| Crystal | Space group | Theory | B0 [GPa] |
|---|---|---|---|
| Mn6Bi2Sb4O21 | R-3 | ML-r2SCAN+U | 148 |
| K₅FeRuO₆ | P4/n | ML-r²SCAN | 43.5 |
| Ba₃Nb₂O₇ | I4/mmm | ML-r²SCAN | 143 |
| ScMo₂N₃ | Cmcm | ML-r²SCAN | 276 |